Surrogate-model predictions for materials that may not exist (not first-principles results):

ML-r2SCAN predicts that melt-quenched amorphous Al0.61Ta0.26Si0.13O1.82 (remark: a learned potential made the glass) has a formation energy of -3.04 eV atom⁻¹.
ML-r2SCAN gives melt-quenched amorphous aluminum gallium strontium oxynitride (Al0.6Ga0.23Sr0.17O1.291N0.082) (remark: a learned potential made the glass) a formation energy of -2.83 eV atom⁻¹.
ML-r2SCAN predicts that melt-quenched amorphous silicon magnesium oxynitride (Si0.84Mg0.16O1.384N0.304) (remark: a learned potential made the glass) has a formation energy of -2.52 eV atom⁻¹.
ML-r2SCAN gives melt-quenched amorphous Si0.63Mg0.31Al0.06O1.66 (remark: a learned potential made the glass) a formation energy of -2.93 eV atom⁻¹.
ML-r2SCAN gives amorphous Si78Al21Ti1 oxide (remark: a learned potential made the glass) a formation energy of -2.95 eV atom⁻¹.
ML-r2SCAN gives melt-quenched amorphous silicon tantalum oxynitride (Si0.75Ta0.25O1.199N0.618) (remark: a learned potential made the glass) a formation energy of -2.17 eV atom⁻¹.
ML-r2SCAN gives melt-quenched amorphous Si0.72Al0.28O1.86 (remark: a learned potential made the glass) a formation energy of -2.94 eV atom⁻¹.
ML-r²SCAN+D3 predicts that amorphous Ge37Ga63 (remark: a learned potential made the glass) has a formation energy of -0.37 eV atom⁻¹.
ML-r²SCAN+D3 predicts that melt-quenched amorphous Si0.87Ge0.13 (remark: a learned potential made the glass) has a formation energy of -0.50 eV atom⁻¹.
ML-r²SCAN+D3 gives melt-quenched amorphous Ge0.44S0.35Se0.21 (remark: a learned potential made the glass) a formation energy of -0.19 eV atom⁻¹.
ML-r2SCAN gives melt-quenched amorphous Mg0.66Si0.24Ta0.1O1.39 (remark: a learned potential made the glass) a formation energy of -2.92 eV atom⁻¹.
ML-r²SCAN+D3 gives melt-quenched amorphous S0.47Sb0.25Ge0.14Te0.14 (remark: a learned potential made the glass) a formation energy of -0.18 eV atom⁻¹.
ML-r²SCAN+D3 predicts that melt-quenched amorphous Se0.36As0.32Sb0.2Te0.12 (remark: a learned potential made the glass) has a formation energy of -0.02 eV atom⁻¹.
ML-r2SCAN predicts that melt-quenched amorphous Si0.56Al0.44O1.78 (remark: a learned potential made the glass) has a formation energy of -2.98 eV atom⁻¹.
ML-r²SCAN+D3 gives melt-quenched amorphous Te0.55Sb0.27Se0.18 (remark: a learned potential made the glass) a formation energy of -0.02 eV atom⁻¹.
ML-r2SCAN predicts that amorphous Si59Mn28Mg13 oxynitride with 18% N (remark: a learned potential made the glass) has a formation energy of -2.43 eV atom⁻¹.
ML-r2SCAN gives amorphous Y45Te39Ti16 oxide (remark: a learned potential made the glass) a formation energy of -2.64 eV atom⁻¹.
ML-r²SCAN+D3 gives melt-quenched amorphous Se0.83Ga0.13Sb0.04 (remark: a learned potential made the glass) a formation energy of -0.13 eV atom⁻¹.
ML-r²SCAN+D3 predicts that melt-quenched amorphous Ge0.34Se0.31Te0.15Si0.12Ga0.08 (remark: a learned potential made the glass) has a formation energy of -0.11 eV atom⁻¹.
ML-r²SCAN+D3 gives amorphous As42Si19Se39 (remark: a learned potential made the glass) a formation energy of -0.13 eV atom⁻¹.
ML-r2SCAN predicts that melt-quenched amorphous titanium silicon oxynitride (Ti0.64Si0.36O1.797N0.135) (remark: a learned potential made the glass) has a formation energy of -2.78 eV atom⁻¹.
ML-r2SCAN gives amorphous Al49Si44Ba7 oxide (remark: a learned potential made the glass) a formation energy of -3.06 eV atom⁻¹.
ML-r²SCAN+D3 predicts that melt-quenched amorphous Te0.45As0.38Si0.1Ga0.07 (remark: a learned potential made the glass) has a formation energy of 0.03 eV atom⁻¹.
ML-r2SCAN gives melt-quenched amorphous Si0.63Sr0.28La0.09O1.68 (remark: a learned potential made the glass) a formation energy of -3.13 eV atom⁻¹.
ML-r2SCAN gives melt-quenched amorphous silicon titanium strontium oxynitride (Si0.62Ti0.3Sr0.08O1.672N0.165) (remark: a learned potential made the glass) a formation energy of -2.81 eV atom⁻¹.
ML-r²SCAN+D3 gives melt-quenched amorphous Te0.45S0.31Si0.12Ga0.12 (remark: a learned potential made the glass) a formation energy of -0.31 eV atom⁻¹.
ML-r²SCAN+D3 gives melt-quenched amorphous Te0.91Sb0.09 (remark: a learned potential made the glass) a formation energy of 0.09 eV atom⁻¹.
ML-r²SCAN+D3 gives melt-quenched amorphous Te0.4Ge0.21Se0.2As0.19 (remark: a learned potential made the glass) a formation energy of 0.02 eV atom⁻¹.
ML-r2SCAN gives amorphous Al72Si23Y5 oxide (remark: a learned potential made the glass) a formation energy of -3.11 eV atom⁻¹.
ML-r2SCAN predicts that melt-quenched amorphous gallium aluminum oxynitride (Ga0.84Al0.16O1.054N0.297) (remark: a learned potential made the glass) has a formation energy of -2.01 eV atom⁻¹.
ML-r2SCAN predicts that melt-quenched amorphous Si0.61Al0.35Ti0.04O1.82 (remark: a learned potential made the glass) has a formation energy of -2.97 eV atom⁻¹.
ML-r2SCAN gives melt-quenched amorphous Si0.7Al0.22Ta0.08O1.93 (remark: a learned potential made the glass) a formation energy of -2.94 eV atom⁻¹.